Learned estimates of DFT results for materials that may not exist (not first-principles results).

1. monoclinic Y4Mn3Bi2F24(11-1) surface (P21), from the bulk band edges: ML-HSE06 ionisation energy 7.35 eV
2. HfC/Ge(111) Schottky contact: ML-r2SCAN specific interfacial energy 0.90 J/m^2
3. cubic CaAcAlTiO6 (F-43m): ML-HSE06 electronic contribution to the dielectric constant 4.36
4. cubic Sc2SnSe4 (Fd-3m), Sc-on-Sn antisite: ML-r²SCAN+rVV10 with HSE06 band edges (remark: further charges may be stable) ε(+/0) − E_v 1.15 eV
5. amorphous germanium-arsenic-selenium-sulfur (8 at.% Ge, 26 at.% As, 38 at.% Se and 28 at.% S): ML-r²SCAN+D3 (remark: a learned potential made the glass) estimated bandgap energy with band tails omitted 1.93 eV
6. tetragonal dizinc titanate (P4122), V_{Zn} migration, ion charge: 2, path: the easiest: ML-HSE06 on a learned potential's paths diffusion barrier 0.23 eV
7. TiAl(110) [P4/mmm] contact to Na2Te(110) [Fm-3m]: ML-r²SCAN+rVV10 with HSE06 band edges (remark: this method failed a lab check) Schottky barrier height for electrons 0.46 eV
8. Co3Cd on amorphous HfO2: ML-r2SCAN (remark: a learned potential made the glass) unrelaxed W_sep 0.77 J/m^2
9. LaGe/InGaAs2(001) Schottky contact: ML-r2SCAN specific interfacial energy -0.71 J/m^2
10. tetragonal Ba7La14Cd7S36 (I4/mcm), S-site vacancy, in the growth environment that most promotes this defect: ML-r²SCAN with HSE06 band edges (remark: further charges may be stable) energy of defect formation with the Fermi level at the gap centre 0.29 eV
11. YNi4 (Cmcm): ML-r2SCAN estimated band gap 0.00 eV
12. orthorhombic K2ZrSnTe4(101) surface (Pbcm): ML-r²SCAN+rVV10 ionisation energy 3.78 eV
13. orthorhombic GdSbTe3 (Pnma), neutral Sb-site vacancy, Sb-rich limit: ML-r²SCAN+rVV10 formation energy 1.59 eV
14. Ba2Sr2Ag4Te3S3 (P-62m): ML-r²SCAN+rVV10 bulk modulus K 47.8 GPa
15. orthorhombic Cs2Cd2AsI3 (Pmmn): ML-r²SCAN+rVV10 m_e* 0.29 m0
16. orthorhombic Fe5Co6Al(100) surface (Immm): ML-r²SCAN+rVV10 E_vac − E_F 4.95 eV